Estimates for ideal, clean interfaces

According to ML-predicted r2SCAN+rVV10, TiTc (110) on a LaN (100) substrate (remark: this method failed a lab check: work of separation) has a work of separation per unit area of 2.06 J m-2. At the ML-predicted r2SCAN+rVV10 level, Fm-3m Co2FeGa(111) on P6/mmm YSi2(11-20) shows a work of separation per unit area of 4.17 J m-2. According to ML-predicted r2SCAN+rVV10, Pnma Ir2Si(010) on Fm-3m Ag(111) has a work of separation per unit area of 2.82 J m-2. At the ML-predicted r2SCAN+rVV10 level, Pm-3n Mo3Si(111) on Pm-3n W(111) shows a work of separation per unit area of 6.66 J m-2. According to ML-predicted r2SCAN+rVV10, P213 PdGa(100) on P42/mnm ZnF2(100) (remark: this method failed a lab check: work of separation) has a work of separation per unit area of 0.6 J m-2. At the ML-predicted r2SCAN+rVV10 level, CaZnF₄ (101) on a CuAlS₂ (101) substrate shows a work of separation per unit area of 1.35 J m-2. According to ML-predicted r2SCAN+rVV10, CoAl(110) on VC(110) (rock salt structure) (remark: this method has passed no lab check, and failed one on pairs that react) has an interface separation energy of 4.29 J m-2. At the ML-predicted r2SCAN+rVV10 level, Pm-3m ZrRu(110) on P21/m Ir4Si5(10-1) shows a work of separation per unit area of 3.81 J m-2. At the ML-predicted r2SCAN+rVV10 level, TaAs₂ (20-1) on a PtSn (10-10) substrate shows a work of separation per unit area of 1.48 J m-2. At the ML-predicted r2SCAN+rVV10 level, TaNi₃ (010) on a GeSb₂Te₄ (0001) substrate (remark: this method failed a lab check: work of separation) shows a work of separation per unit area of 2.21 J m-2. According to ML-predicted r2SCAN+rVV10, CoGe (110) on a TmTl (110) substrate has a work of separation per unit area of 2.66 J m-2. According to ML-predicted r2SCAN+rVV10, Pm-3m TbZn(110) on P4/mbm Hf3Si2(110) has a work of separation per unit area of 3.08 J m-2.